Surrogate-model predictions for real and hypothetical materials (not simulated directly):

[an ML model of the study of a defect (r²SCAN, against HSE06's band edges, with one trapped carrier's self-interaction removed)] Cd3V2O8 in P21, Ni replacing vanadium (remark: further charges may be stable): ΔEf of the defect at midgap under optimal growth conditions for its formation = 3.1 eV
[ML-DFT-r2SCAN] a-B45C22N8H25 (at.%, ρ = 2.634 g/cm³) (remark: a learned potential made the glass): ε(0) = 11
[ML-r²SCAN+rVV10] single-layer MoSSe (Se side down)/Pb(110): unrelaxed work of separation W_sep = 0.4 J/m2
[ML-DFT-r2SCAN] Cu3Te2(112) surface in P4mm: surface formation energy = 0.3 J/m2
[an ML model of a dielectric-dependent hybrid with spin–orbit coupling] KTaO3/KNb0.5Sb0.5O3 on GdScO3(001) (remark: this method failed a lab check): band offset CBM(second layer) − CBM(first layer) = 0.6 eV
[ML-r²SCAN+rVV10] Ti2SiTe4Se13 in C2/m: effective mass of holes = 0.6 mₑ
[ML-DFT-r2SCAN] amorphous SiO2/HfO2 with an oxide layer of 75% Mg and 25% Th (remark: a learned potential made the glass; this method failed a lab check; the HfO2 is largely crystalline): gate threshold voltage shift = -0.34 V
[ML-DFT-r2SCAN] a-(TeO2)0.592(Y2O3)0.225(Al2O3)0.134(Ta2O5)0.049 (remark: a learned potential made the glass): predicted bandgap with tail states = 3.0 eV
[ML-DFT-r2SCAN] amorphous W51Ni13B36 alloy (remark: a learned potential made the glass): energy of formation ΔEf = 0.0 eV/atom
[ML-r²SCAN+rVV10] Sr2GeTe2S2 in Ama2, (010) surface: surface formation energy = 0.5 J/m2
[ML-DFT-r2SCAN] Ag with Zr in solid solution (650 K): ΔG_seg at grain boundaries = -0.1 eV
[ML-r²SCAN with HSE06 band edges] ZnO(10-10) contacted by CuTe (remark: this method failed a lab check): n-SBH = 0.5 eV